Surrogate-model predictions

formula & method & work of separation [J/m2] \\
\hline
P63/mmc Cd(0001) on Cmcm TiSi2(021) & surrogate r2SCAN+rVV10 & 1.2 \\